Machine-learning estimates, not calculations

{"compound": "β-Ga2O3", "system": "Fe_Ga–F_i center", "method": "ML-estimated hybrid DFT (HSE06)", "remark": "shallow levels aren't counted", "(0/+1) CTL below the CBM [eV]": 3.51}
{"compound": "hafnon (HfSiO4)", "system": "Ba_Si–Sc_Si center", "method": "surrogate hybrid DFT (HSE06)", "remark": "shallow levels aren't counted", "(+1/+2) CTL below the CBM [eV]": 6.84}